Ag migration by the vacancy mechanism in AgCu2F6 [C2/m] (path: the easiest) was studied in ML-r2SCAN on a learned potential's paths, where its migration energy ΔEm equals 0.9 eV.
Br migration by the vacancy mechanism in K2Nd3Si2W2Se8Br13 [C2/c] (charge: -1, path: the easiest) was studied in ML-r2SCAN on a learned potential's paths, where its migration energy ΔEm equals 0.7 eV.
Within ML-r2SCAN+rVV10 on a learned potential's paths, V_K migration in PdK3H5 [#127] (ion charge: 2, path: the easiest) is found to have a migration energy ΔEm of 0.5 eV.
S migration by the vacancy mechanism in InGaS2 [P63mc] (charge: 2, path: the easiest) was studied in ML-r2SCAN+rVV10 on a learned potential's paths, where its migration energy ΔEm equals 1.1 eV.
V_Y migration in Mo2W4Y5O26 [#2] (ion charge: 1, path: the easiest) was studied in ML-r2SCAN on a learned potential's paths, where its migration energy ΔEm equals 2.4 eV.
Migration of the Mg interstitial in MgSeO3 [#62] (ion charge: 2, path: the easiest) was studied in ML-r2SCAN on a learned potential's paths, where its migration energy ΔEm equals 0.5 eV.
Within ML-r2SCAN on a learned potential's paths, migration of the O interstitial in OsBiO4 [#63] (ion charge: 2, path: the easiest) is found to have a migration energy ΔEm of 0.9 eV.
V_O migration in AsO2 [#4] (ion charge: -2, path: the easiest) was studied in ML-r2SCAN on a learned potential's paths, where its migration energy ΔEm equals 0.7 eV.
Within ML-r2SCAN on a learned potential's paths, V_N migration in Sc4N5 [#87] (path: the easiest) is found to have a migration energy ΔEm of 1.4 eV.
Cu migration by the vacancy mechanism in Na2Ca2Cu3As12O36 [P-1] (charge: 2, path: the easiest) was studied in ML-HSE06 on a learned potential's paths, where its migration energy ΔEm equals 1.8 eV.
Within ML-HSE06 on a learned potential's paths, migration of the O interstitial in TiSr2O4 [#91] (path: the easiest) is found to have a migration energy ΔEm of 0.7 eV.
V_In migration in PbIn3 [#115] (path: the easiest) was studied in ML-r2SCAN on a learned potential's paths, where its migration energy ΔEm equals 0.2 eV.
Migration of the Si interstitial in Mg2Si [#225] (path: the easiest) was studied in ML-r2SCAN on a learned potential's paths, where its migration energy ΔEm equals 1.2 eV.
V_Mg migration in zincblende MgS (path: the easiest) was studied in ML-r2SCAN+rVV10 on a learned potential's paths, where its migration energy ΔEm equals 0.8 eV.
Zn migration by the vacancy mechanism in ZnO2 [Pa-3] (charge: 2, path: the easiest) was studied in ML-r2SCAN on a learned potential's paths, where its migration energy ΔEm equals 1.4 eV.
Within ML-r2SCAN+rVV10 on a learned potential's paths, V_Si migration in Zr2SiO6 [#13] (ion charge: 2, path: the easiest) is found to have a migration energy ΔEm of 2.5 eV.
Se migration by the interstitial mechanism in Sc2AsSe [P4/mmm] (path: the easiest) was studied in ML-r2SCAN+rVV10 on a learned potential's paths, where its migration energy ΔEm equals 0.5 eV.
Within ML-HSE06 on a learned potential's paths, V_Zn migration in ZnBaSe2 [#115] (ion charge: 2, path: the easiest) is found to have a migration energy ΔEm of 1.0 eV.
Va_V migration in V2CaO6 [#162] (ion charge: 3, path: the easiest) was studied in ML-r2SCAN on a learned potential's paths, where its migration energy ΔEm equals 2.0 eV.
Within ML-r2SCAN on a learned potential's paths, migration of the F interstitial in Ag3CeF7 [#8] (ion charge: -1, path: the easiest) is found to have a migration energy ΔEm of 0.3 eV.
Within ML-HSE06 on a learned potential's paths, migration of the Ba interstitial in Ta2CaBa3O9 [#194] (ion charge: 2, path: the easiest) is found to have a migration energy ΔEm of 0.5 eV.
Va_O migration in V4Ca5O15 [#128] (ion charge: -2, path: the easiest) was studied in ML-r2SCAN on a learned potential's paths, where its migration energy ΔEm equals 0.7 eV.
V_Lu migration in Cu8Lu2Ge2SO14 [#154] (ion charge: 2, path: the easiest) was studied in ML-r2SCAN on a learned potential's paths, where its migration energy ΔEm equals 2.3 eV.
Migration of the Ni interstitial in GaIn2Ni2 [#71] (path: the easiest) was studied in ML-r2SCAN on a learned potential's paths, where its migration energy ΔEm equals 0.7 eV.
Ca migration by the vacancy mechanism in CaMoO4 [I41/a] (charge: 2, path: the easiest) was studied in ML-r2SCAN on a learned potential's paths, where its migration energy ΔEm equals 2.0 eV.
Within ML-HSE06 on a learned potential's paths, Si migration by the interstitial mechanism in Si4Ti3O8 [I4/mmm] (charge: 3, path: the easiest) is found to have a migration energy ΔEm of 1.2 eV.
Cu migration by the vacancy mechanism in BiCuOTe [P4/nmm] (charge: 1, path: the easiest) was studied in ML-r2SCAN on a learned potential's paths, where its migration energy ΔEm equals 0.2 eV.
Migration of the Zn interstitial in Zn7CdSe8 [#216] (ion charge: 2, path: the easiest) was studied in ML-HSE06 on a learned potential's paths, where its migration energy ΔEm equals 0.8 eV.
V_Ba migration in Ir4AlBa2Ge4 [#63] (path: the easiest) was studied in ML-r2SCAN on a learned potential's paths, where its migration energy ΔEm equals 1.1 eV.
Within ML-HSE06 on a learned potential's paths, V_Mg migration in HgMgAs4 [#5] (ion charge: 2, path: the easiest) is found to have a migration energy ΔEm of 1.2 eV.
V_Nb migration in Nb3Na2KGe3O15 [#3] (ion charge: 2, path: the easiest) was studied in ML-r2SCAN on a learned potential's paths, where its migration energy ΔEm equals 2.3 eV.
V_O migration in TaYO4 [#60] (ion charge: -2, path: the easiest) was studied in ML-r2SCAN on a learned potential's paths, where its migration energy ΔEm equals 0.8 eV.